Estimates, from a fitted model

For each compound: ML-estimated electrical resistivity [microhm-centimetres]; ML-estimated enthalpy of formation [eV/atom]; ML-estimated rigidity [GPa]; ML-estimated average atomic volume [Å^3]
Hf2LuSn2C | 49.3 -0.75 65 19.52
Ir6Pt | 8.2 0.03 174 14.28
VRe | 13.3 -0.37 151 13.95
EuBiPd (P63/mmc) | 127 -0.92 22.4 25.2
Eu2O | 209 -2.12 23.8 25.7
Yb3BeB7 | 84 -0.50 96 10.76
Eu3V10In2 | 128 -0.06 37.7 18.82
Ta2CSe | 86 -0.76 58 15.21